Rough figures, taken from calculations and perturbed at random

When a Cd–vacancy defect pair (Cd_Ga–V_Ga) in gallium nitride (GaN) is calculated with approximate HSE06 hybrid DFT (remark: Cd_Ga–v_Ga(+2) can rearrange into a lower defect; the host may rearrange around Cd_Ga–v_Ga(+2); Cd_Ga–v_Ga(+1) can rearrange into a lower defect; the host may rearrange around Cd_Ga–v_Ga(+1); Cd_Ga–v_Ga can rearrange into a lower defect), the (+2/+1) CTL below the CBM is 2.51 eV.